Surrogate-model predictions

[ML-predicted HSE06] monoclinic HfO2, extra F atom between lattice sites and an interstitial Ni atom side by side (remark: shallow levels aren't counted): transition level for 0/-1 relative to the VBM = 3.51 eV